These calculated values have been blurred a little, so none is exact

At the approximate HSE06 level, a H_i interstitial next to an oxygen interstitial in polar orthorhombic HfO2 (space group Pca21) shows a complex binding energy, H_i(+1) + O_i(+1) → H_i–O_i(+2) of 0.12 eV.